{"formula": "amorphous Sn78Ga13Fe9 oxide", "xc": "ML-r2SCAN+rVV10", "remark": "a learned potential made the glass", "Young's modulus [GPa]": 128}